formula; space group; theory; rigidity modulus [GPa]
Pd4Cu2ZnGa; Immm; ML-r2SCAN; 56